compound & symmetry & theory & valence-band spin splitting Δ$_{v}$ [meV] \\
\hline
FeBe$_{15}$S$_{16}$ & I$\bar{4}$3m & ML-r²SCAN+SOC & 0.00 \\
KCdPO4 & P21 & ML-r²SCAN+SOC & 0.34 \\
AlLi$_{6}$Sr$_{6}$H$_{9}$Cl$_{12}$ & Cc & ML-r²SCAN+SOC & 0.16 \\
Sr5La3Sc2Ga3O17 & C2 & ML-r²SCAN+SOC & 0.03 \\